A fitted model's guesses for known or invented materials (not calculations).

Task: estimate the ML model of the study of adsorption in HSE06 (starting from r2SCAN's structures) result for the (100) surface of In3AlSb4 (space group P-43m).
Answer: HSE06 adsorption energy of OH -0.13 eV

Task: estimate the ML-BEEF-vdW, on RPBE's structures result for a HoScRe₃Os(213̄0) slab (space group P6₃mc, hexagonal).
Answer: adsorption energy ΔE_Cl calculated with the BEEF-vdW functional -2.61 eV

Q: What does an ML model of the study of adsorption in HSE06 (starting from r2SCAN's structures) give for the (100) surface of RbTaF6 (space group C2/c)?
A: The HSE06 adsorption energy of NH is 2.76 eV.

Task: estimate the ML-RPBE result for a BPt(0001) slab (space group R3̄m, rhombohedral).
Answer: energy of hydrogen adsorption with the revised Perdew–Burke–Ernzerhof (RPBE) functional -0.27 eV